Estimates for ideal, clean interfaces

compound & theory & remark & ideal work of separation [J/m^2] \\
\hline
Ti5Te4(110) (I4/m)/gallium(II) sulfide (0001) (P63/mmc) stack & surrogate r²SCAN+rVV10 & this method failed a lab check: work of separation & 0.28 \\
P6/mmm ThNi2(0001) on C2/m TaSb2(001) & surrogate r²SCAN+rVV10 & - & 3.82 \\
niobium diboride (0001) (P6/mmm)/KYS2(0001) (R-3m) stack & surrogate r²SCAN+rVV10 & this method failed a lab check: work of separation & 0.47 \\
calcium zirconate (001) (orthorhombic perovskite structure) with a potassium(110) overlayer & surrogate r²SCAN+rVV10 & this method failed a lab check: a work of adhesion's change between two substrates & 0.47 \\
silicon carbide (110) (zinc blende structure) with a nickel monoaluminide (110) overlayer & surrogate r²SCAN+rVV10 & this method failed its lab check & 2.85 \\
BaPd(010) (Cmcm)/rubidium hexachlorostannate (100) (Fm-3m) stack & surrogate r²SCAN+rVV10 & this method failed a lab check: work of separation & 1.03 \\
nickel antimonide (10-10) (P63/mmc)/cadmium selenide (110) (F-43m) stack & surrogate r²SCAN+rVV10 & this method failed a lab check: work of separation & 0.47 \\
iron platinum (100) (P4/mmm)/TiW(100) (Fd-3m) [bcc (100)] stack & surrogate r²SCAN+rVV10 & - & 5.19 \\
Pna21 CdP2(010) on Pca21 HfO2(100) & surrogate r²SCAN+rVV10 & - & 0.66 \\
P63/mmc Hf(0001) on R-3m Pt3Te4(0001) & surrogate r²SCAN+rVV10 & - & 2.25 \\
niobium nitride (100) (Fm-3m)/rhodium(111) (Fm-3m) stack & surrogate r²SCAN+rVV10 & - & 3.88 \\
BaNb4O6(001) (P4/mmm)/NbRu(101) (P4/mmm) stack & surrogate r²SCAN+rVV10 & - & 2.73 \\
silicon(111) (Fd-3m)/indium(I) iodide (001) (Cmcm) stack & surrogate r²SCAN+rVV10 & - & 1.12 \\
zirconium monosilicide (001) (Cmcm)/silver cobalt oxide (0001) (P63/mmc) stack & surrogate r²SCAN+rVV10 & this method failed a lab check: work of separation & 2.33 \\
disilicon dinitride oxide (010) (sinoite structure) with an iridium(001) overlayer & surrogate r²SCAN+rVV10 & this method failed its lab check & 2.76 \\
niobium digermanide (10-10) (P6222)/silver bromide (100) (Fm-3m) stack & surrogate r²SCAN+rVV10 & this method failed a lab check: work of separation & 1.34 \\